ML-r²SCAN on a learned potential's paths predicts that sodium vacancy hopping in sodium selenide (Fm-3m) (ion charge: 2, path: the easiest) has an activation barrier for hopping of 0.43 eV.
an ML model of the study of a defect (r²SCAN, against HSE06's band edges) gives Cr on Ga's site in ZnGaPS (R3m) (remark: further charges may be stable) a defect formation energy E_f (EF at midgap, most favorable chemical potentials) of 1.39 eV.
ML-DFT (r2SCAN) predicts that O48Si23Sn (Cmmm) has a B0 of 300 GPa.
an ML model of a learned potential predicts that amorphous Si63Y28Ti9 oxynitride with 28% N has a ρ of 3.48 g/cm³.